ML estimates (not simulated directly)

non-crystalline Ag8As20Se44Sn28; ML-r2SCAN meta-GGA (remark: a learned potential made the glass); static dielectric constant 25
non-crystalline Zr0.35Na0.26Nb0.22Y0.17O1.635; ML-r2SCAN meta-GGA (remark: a learned potential made the glass); static dielectric constant 19
non-crystalline Y0.36Hf0.32Al0.32OxNy (N/(N+O) = 0.1); ML-r2SCAN meta-GGA (remark: a learned potential made the glass); static dielectric constant 17
non-crystalline Zr0.47Mg0.28Ti0.25O1.72; ML-r2SCAN meta-GGA (remark: a learned potential made the glass); static dielectric constant 21
non-crystalline Zn0.5In0.27Ge0.23O1.365; ML-r2SCAN meta-GGA (remark: a learned potential made the glass); static dielectric constant 13
non-crystalline Ti0.57Al0.26Ge0.17O1.87; ML-r2SCAN meta-GGA (remark: a learned potential made the glass); static dielectric constant 17
non-crystalline Hf0.45Lu0.27Zr0.2Al0.08O1.825; ML-r2SCAN meta-GGA (remark: a learned potential made the glass); static dielectric constant 18
non-crystalline Al43H23N34 (2.561 g/cc); ML-r2SCAN meta-GGA (remark: a learned potential made the glass); static dielectric constant 8
non-crystalline La0.44Al0.4Si0.1Bi0.06OxNy (N/(N+O) = 0.14); ML-r2SCAN meta-GGA (remark: a learned potential made the glass); static dielectric constant 17
amorphous Hf66Cu28Zr6 oxide; ML-r2SCAN meta-GGA (remark: a learned potential made the glass); static dielectric constant 19
non-crystalline La0.64Y0.36O1.5; ML-r2SCAN meta-GGA (remark: a learned potential made the glass); static dielectric constant 23
amorphous Al82C14B4 oxide; ML-r2SCAN meta-GGA (remark: a learned potential made the glass); static dielectric constant 8